crystal & symmetry & method & remark & result \\
\hline
P4/mmm CoPt(001) on Fm-3m CrN(100) & - & ML-r²SCAN+rVV10 with HSE06 band edges & this method failed a lab check & electron Schottky barrier 0.37 eV \\
ZrO$_{2}$/crystalline Mo$_{3}$Be interface & - & ML-r2SCAN meta-GGA & a learned potential made the glass & work of separation W$_{sep}$ without relaxation 2.72 J/m2 \\
amorphous SiO2/HfO2 with an oxide layer of 50% Pb and 50% Tm & - & ML-r2SCAN meta-GGA & a learned potential made the glass; this method failed a lab check; the HfO2 is largely crystalline & threshold voltage shift ΔV$_{th}$ -0.615 V \\
orthorhombic In$_{2}$GeF$_{6}$ & Fmmm, No. 69 & ML-r²SCAN and r²SCAN+rVV10 & - & ε$_{∞}$ 3.45 \\